Machine-learning estimates, not calculations

| Compound | Space group | Case | Theory | Remark | Result |
|---|---|---|---|---|---|
| ordered Hf0.5Zr0.5O2 | Pc | iron-yttrium pair (Fe_Zr–Y_Hf), alloy in an ordered configuration | ML-estimated HSE | - | pairing energy for neutral pair from neutral constituents (positive means attraction) 0.62 eV |
| wurtzite GaN | P63mc | carbon-nitrogen pair (C_N–N_i) | estimated HSE | shallow levels aren't counted | (-/0) charge transition level above the VBM 2.98 eV |
| bixbyite O3Sc2 | Ia-3, No. 206 | vacancy-mediated Na diffusion on the Sc sublattice, net charge -5 | surrogate r²SCAN | - | migration barrier 2.34 eV |
| LiTaO3 | R3c | B migration by the interstitial mechanism, rhombohedral, charge -1 | ML-r²SCAN | - | migration barrier 1.29 eV |
| zinc-blende ZnTe | - | migration of the Br_Te–Vac_Te pair, 3+ charge state | ML-HSE | - | migration barrier 1.44 eV |
| cubic Y2O3 | Ia-3 | Zr on Y's site next to interstitial Cu | ML-estimated HSE | - | pairing energy for (Zr_Y–Cu_i) (q = -1) from Zr_Y (q = 0) + Cu_i (q = -1) (positive means attraction) 0.52 eV |
| diamond (C) | - | zinc-hydrogen pair (Zn_C–H_i) | ML-HSE | shallow levels aren't counted | (0/+) charge transition level above the VBM 0.71 eV |
| bixbyite In2O3 | - | scandium-zinc pair (Sc_In–Zn_In) | estimated HSE | shallow levels aren't counted | (-/0) charge transition level above the VBM 0.99 eV |
| h-BN | P63/mmc | F on N's site next to Sb on B's site | ML-estimated HSE | shallow levels aren't counted | (2+/4+) charge transition level above the VBM 0.09 eV |
| 4H-SiC | P63mc | Cl on C's site next to F on Si's site | ML-HSE | - | pairing energy for EF at midgap (positive means attraction) 3.68 eV |
| 2H-WSe2 | P63/mmc | Mo on W's site next to interstitial Co | estimated HSE | - | pairing energy for (Mo_W–Co_i) (q = +1) from Mo_W (q = 0) + Co_i (q = +1) (positive means attraction) -0.07 eV |
| alpha-Al2O3 | R-3c | Li on Al's site next to a vacancy of O | ML-estimated HSE | - | pairing energy for (Li_Al–Vac_O) (q = +1) from Li_Al (q = -1) + Vac_O (q = +2) (positive means attraction) 1.91 eV |